Estimates, from a fitted model

# ML-estimated thermal conductivity [W/mK]; ML-estimated Young's modulus [GPa]; ML-estimated formation enthalpy [eV/atom]; ML-estimated polycrystalline bulk modulus [gigapascals]; ML-estimated Debye temperature [K]
ZrS5 | 4.09 35 -0.95 23.2 230
KMg0.95Zn0.05As | 3.20 46 -0.79 31.1 300
V2Fe4O9 | 4.11 140 -1.96 149 480
BeSiAs2 | 63 140 -0.29 87 460
BaNi2Sb2 | 15.3 64 -0.61 56 210
Sr10Er2GeB6O24 | 1.51 100 -3.18 81 410
CsAg2Cl3 | 0.194 15 -1.19 15.8 120
Ca1.004Mg0.982Fe0.0099Al0.0011Mn0.003C2O6 | 5.7 120 -2.39 98 580
Li5Te4Ga | 1.93 29 -0.96 26.1 200
SrAg2Se4Sn | 0.494 37 -0.78 36.7 160
LiY0.2Lu0.8F4 | 3.81 90 -4.03 85 370
ZnSbS | 2.74 65 -0.46 44.3 250
FeSbSe2O | 1.71 48 -0.65 35.7 200
InAlO3 | 13.7 270 -2.68 210 610
Pd0.95Cu0.05O | 13.6 100 -0.62 177 320
CuCo0.38Sn1.62S4 | 1.09 75 -0.52 67 290